Within ML-r2SCAN+U, Mg$_{5}$CuNi$_{13}$OsO$_{22}$ in P4/n, tetragonal is found to have a hole density of states mass of 4.4 m_e.
Within ML-r2SCAN+rVV10, BiTe$_{6}$Cl$_{3}$ in R$\bar{3}$c, rhombohedral (evaluated at temperature T = 300 K) is found to have a frequency below which heat is carried (50%) of 25.0 cm-1.
Within ML-r2SCAN+rVV10, KTl(ClO$_{3}$)$_{4}$ in P$\bar{1}$, triclinic is found to have an estimated band gap with spin-orbit coupling of 3.01 eV.
TlErTe$_{2}$ in Pbam, orthorhombic (evaluated at temperature T = 300 K) was studied in ML-r2SCAN+rVV10, where its frequency below which heat is carried (90%) equals 103 cm-1.
TiNi$_{4}$Pt in F$\bar{4}$3m, cubic was studied in ML-r2SCAN, where its interband ε2 (3 eV) equals 17.9.
Within ML-r2SCAN, La2In4Al3Ga in P-4m2 is found to have a cohesive energy of 3.45 eV/atom.
Within ML-r2SCAN+rVV10, BeGa$_{2}$Si$_{4}$Te$_{4}$ in R$\bar{3}$m, rhombohedral is found to have a cohesive energy of 3.76 eV/atom.
pyrochlore Mn$_{2}$Tl$_{2}$O$_{7}$ was studied in ML-r2SCAN+U and HSE06, where its strongest infrared line's intensity equals 5813 km/mol.
KSc$_{3}$Te$_{4}$ in P$\bar{3}$m1, trigonal was studied in ML-r2SCAN+rVV10, where its reflectance (450 nm) equals 28.5 %.
Within ML-r2SCAN, Ca$_{10}$Zn$_{4}$AgAu in I4/mcm, tetragonal is found to have a states at Fermi level with spin-orbit coupling of 0.80 per eV per atom.
Within ML-r2SCAN+rVV10, Ba$_{2}$IrO$_{4}$ in I4/mmm, tetragonal is found to have a largest atomic moment of 0.39 μB.
Within ML-r2SCAN+U, ScCoSO$_{6}$ in P312, trigonal is found to have a largest longitudinal d of 1.5 pC/N.
Within ML-r2SCAN, LaZn$_{4}$Ga$_{6}$ in P$\bar{6}$m2, hexagonal is found to have a sunlight absorbed by an opaque piece of 23.5 %.
BaBePoO in P63mc was studied in ML-r2SCAN+rVV10, where its distance to the next valence band equals 0.000 eV.
Within ML-r2SCAN, Ni4Zn3Ge in C2/m is found to have an elastic constant (C44) of 79.1 GPa.
Within ML-r2SCAN+rVV10 shifted to the HSE06 gap, SnMo$_{2}$Te$_{4}$Se$_{2}$ in P$\bar{6}$m2, hexagonal is found to have an efficiency of an ideal solar cell 0.5 μm thick by direct absorption of 6.8 %.